Crystal  Symmetry  Theory  Solar absorptivity of the opaque material [%]
Sr3Pd8Cu  R3m  ML-r2SCAN  42.3
La2ScIr4Ge3  P-4m2  ML-r2SCAN  50.9
LaNCu  #187  ML-r2SCAN  62.1
dinickel germanide  #63  ML-r2SCAN  40.6
Sc₃NiCo₂  #164  ML-r2SCAN  48.0
La₂Ni₄AgSb₃  #115  ML-r2SCAN  49.0
ZrPdB  #164  ML-r2SCAN  43.2
V4InSnC2  P-6m2  ML-r2SCAN  45.4
LaSc₃Si  #63  ML-r2SCAN  45.9
Ho₂Pd₂Pb  #193  ML-r2SCAN  42.4
Ca₂Cu₅Zn₄  #69  ML-r2SCAN  25.1
Y₈CN₃S₄  #166  ML-r2SCAN  57.0
Hf4GeC2As  P-6m2  ML-r2SCAN  46.4
Y₂GeSb  #63  ML-r2SCAN+rVV10  56.8
VGaSi  Fdd2  ML-r2SCAN  49.0
YCuSeC  #129  ML-r2SCAN  54.2
Sc8Ag7SnB4  R3m  ML-r2SCAN  43.1
Mg₃Ni₂  #148  ML-r2SCAN  33.7
ScIrGe₂  #71  ML-r2SCAN  50.4
YMo₃Te₄  #6  ML-r2SCAN  58.8
Y₅GaS₅  #12  ML-r2SCAN  68.9
Ti₃Mn₄Cr₂Ge₃Pd₁₇  #25  ML-r2SCAN  40.9
YbZn₁₃  #226  ML-r2SCAN  32.5
Al₅Zn  #12  ML-r2SCAN  9.9